{"formula": "Ho4NiS7", "sg": "Cm", "case": "(101) surface", "xc": "ML-r2SCAN+rVV10", "surface energy per unit area [J m-2]": 0.84}
{"formula": "AgTl4Sb", "sg": "C2/m", "xc": "ML-DFT-r2SCAN", "bulk modulus K [GPa]": 27.4}